# ML estimates for real and hypothetical materials (not first-principles results)

Formula  Theory  Remark  Ideal work of separation [J/m^2]
AgMg(110) on ZrO2(101) (tetragonal zirconia structure)  ML-r²SCAN+rVV10  this method failed a lab check  0.96
RuB2 (110) with a W (110) overlayer  ML-r²SCAN+rVV10  this method failed a lab check  5.14
Zr-terminated CaZrO3 (010) with a Ta (110) overlayer  ML-r²SCAN+rVV10  this method failed a lab check  2.16
Pt2Si (112) with a Rh (111) overlayer  ML-r²SCAN+rVV10  this method failed a lab check  3.86
PtSi (210) with a TiN (001) overlayer  ML-r²SCAN+rVV10  this method failed a lab check  1.64
La2SiO5 (−101) with a Pt3Sn (111) overlayer  ML-r²SCAN+rVV10  this method failed a lab check  1.03
Ta-terminated tungsten carbide-type TaN (10−11) with a Pt3Sn (111) overlayer  ML-r²SCAN+rVV10  this method failed a lab check  4.42
β-gallia-type Al2O3 (100) with a Ga (010) overlayer  ML-r²SCAN+rVV10  this method failed a lab check  0.29
HfSi (210) with a Rh (111) overlayer  ML-r²SCAN+rVV10  this method failed a lab check  4.75
NiGe (210) with a Ga (010) overlayer  ML-r²SCAN+rVV10  this method failed a lab check  2.05
VC (110) with a Sn (100) overlayer  ML-r²SCAN+rVV10  this method failed a lab check  2.41
B-terminated NbB2 (0001) with a Zr (0001) overlayer  ML-r²SCAN+rVV10  this method failed a lab check  5.90